- Ga8As7P [F-43m], neutral P vacancy, P-rich: ML-r²SCAN defect formation energy 3.92 eV
- interface of InxGa1−xSb (x = 0.3125) with Cd0.375Mg0.625S0.375Te0.625, strained to GaSb (001): ML-HSE06 + spin-orbit coupling (remark: this method failed a lab check) conduction-band edge of Cd0.375Mg0.625S0.375Te0.625 above that of In0.3125Ga0.6875Sb 0.32 eV
- monoclinic Ba2AuSb2 [#12]: ML-r²SCAN plasma frequency ω_p 0.62 eV
- tetragonal Sc7InGe4Au4 [#123]: ML-r²SCAN formation energy -0.80 eV atom⁻¹